# Values estimated by a neural network for materials that may not exist (not calculations)

Compound  Space group  Method  Unscreened plasma frequency [eV]
Sr2Si4Bi3  I4/mmm, #139  ML-DFT-r2SCAN  4.14